Machine-learning estimates for known or invented materials (not first-principles results)

[ML-DFT (r2SCAN)] BaAlCr5Ga2Cu2 (space group Cmcm) (remark: without LO-TO splitting): ω_max(Γ) = 321 cm^-1
[ML-r2SCAN+rVV10] Ag4H4SeS3 (space group P4_2/m) (remark: without LO-TO splitting): ω_max(Γ) = 2313 cm^-1
[ML-DFT (r2SCAN)] barium tantalum oxide (Ba4Ta6O19) (space group I23) (remark: without LO-TO splitting): ω_max(Γ) = 862 cm^-1
[ML-r2SCAN+rVV10] Ca3B2Se6 (space group C2/m) (remark: without LO-TO splitting): ω_max(Γ) = 761 cm^-1
[ML-DFT (r2SCAN)] Ge2(CN2)N2 (space group Aea2) (remark: without LO-TO splitting): ω_max(Γ) = 2340 cm^-1
[ML-r2SCANh] BaSrCu2S3 (space group P212121) (remark: without LO-TO splitting): ω_max(Γ) = 322 cm^-1
[ML-r2SCAN+rVV10] barium lanthanum silver telluride (BaLaAgTe3) (space group Cmcm) (remark: without LO-TO splitting): ω_max(Γ) = 143 cm^-1
[ML-r2SCAN+U+rVV10] barium iron iodide (BaFe2I8) (space group C2/m) (remark: without LO-TO splitting): ω_max(Γ) = 237 cm^-1
[ML-DFT (r2SCAN)] cadmium gallium sulfide (Cd3Ga2S6) (space group Ama2) (remark: without LO-TO splitting): ω_max(Γ) = 368 cm^-1
[ML-r2SCAN+U] Ca6Ta5O15 (space group C2) (remark: without LO-TO splitting): ω_max(Γ) = 752 cm^-1
[ML-r2SCANh] BaGa2GeSe6 (space group P1) (remark: without LO-TO splitting): ω_max(Γ) = 308 cm^-1
[ML-DFT (r2SCAN)] Cu2RuO4 (space group Imm2) (remark: without LO-TO splitting): ω_max(Γ) = 657 cm^-1
[ML-DFT (r2SCAN)] Zr3Co20B6 (space group Fm-3m) (remark: without LO-TO splitting): ω_max(Γ) = 561 cm^-1
[ML-r2SCAN+rVV10] TbY4TeS3 (space group R3m) (remark: without LO-TO splitting): ω_max(Γ) = 297 cm^-1
[ML-DFT (r2SCAN)] rubidium iridium hydride (Rb2IrH5) (space group P4/mmm) (remark: without LO-TO splitting): ω_max(Γ) = 2110 cm^-1
[ML-DFT (r2SCAN)] Mn-Co compound MnCo3 (space group Pm-3m) (remark: without LO-TO splitting): ω_max(Γ) = 274 cm^-1